crystal & space group & method & transverse speed of sound [km/s] \\
\hline
Ba8Bi8O19 & Cm, #8 & ML-DFT-r2SCAN & 1.85 \\
MnGe2Se4 & Ama2, #40 & ML-DFT-r2SCAN & 1.66 \\
La4BiPSe2 & P3m1, #156 & ML-r2SCAN+rVV10 & 2.36 \\
Gd7Tm7Ge3S8 & C2, #5 & ML-DFT-r2SCAN & 2.58 \\
CaMgAgGe2 & I-4m2 & ML-DFT-r2SCAN & 2.76 \\
NaPdNp2S4 & Cmcm, #63 & ML-r2SCAN+rVV10 & 1.89 \\
BaCu & Cmcm, #63 & ML-DFT-r2SCAN & 1.35 \\
TiNbMo2 & P-3m1 & ML-DFT-r2SCAN & 2.40 \\
RhAl3 & Cmcm & ML-DFT-r2SCAN & 3.58 \\
Zn3GaRhS6 & R3, #146 & ML-DFT-r2SCAN & 2.89 \\
Ta10V8BN & P4/mmm, #123 & ML-DFT-r2SCAN & 2.53 \\
C12H10O4S2 & P-1, #2 & ML-r2SCAN+rVV10 & 2.00 \\
PdAu2F8 & C2/m, #12 & ML-r2SCAN+U+rVV10 & 1.53 \\
Ta5VN6 & P-6m2, #187 & ML-DFT-r2SCAN & 4.20 \\
HfAl2Zn & R-3 & ML-DFT-r2SCAN & 3.16 \\
CaPd2Pt3 & Ibam, #72 & ML-DFT-r2SCAN & 2.21 \\
Sc3Al3Sn2 & P4/mnc, #128 & ML-DFT-r2SCAN & 3.15 \\
Pd4SiP & Pnma, #62 & ML-DFT-r2SCAN & 2.04 \\
SrCu2Al9 & P6/mmm, #191 & ML-DFT-r2SCAN & 3.18 \\
Ba6Si2OS & C2/m, #12 & ML-DFT-r2SCAN & 1.84 \\
K2ZnSi & P-1, #2 & ML-DFT-r2SCAN & 2.01 \\
HfZnIr2 & P4/mmm & ML-DFT-r2SCAN & 2.35 \\
La5Al4Si2Sn8Ru2 & C2/m, #12 & ML-DFT-r2SCAN & 2.49 \\
LiAgSi4 & I4/mcm, #140 & ML-DFT-r2SCAN & 3.27 \\
CaCuAl2Si & I4mm & ML-DFT-r2SCAN & 4.13 \\
LuHfN2 & R-3m, #166 & ML-DFT-r2SCAN & 3.69 \\
SrGa2Al4 & Cmmm, #65 & ML-DFT-r2SCAN & 2.84 \\
Ba2SrSc3Cd6Rh12 & C2/m, #12 & ML-DFT-r2SCAN & 2.03 \\
Sc2RuRhGa & Imm2, #44 & ML-DFT-r2SCAN & 2.42 \\
Ni3Be2Si2 & R3m & ML-DFT-r2SCAN & 3.91 \\
Si7Se12 & P-1, #2 & ML-DFT-r2SCAN & 1.61 \\
Au4Cr3 & I-43d & ML-DFT-r2SCAN & 1.70 \\